Similarly, the ML-estimated total thermal conductivity of CdO2 [Pa-3] is 0.052 W/(cm K).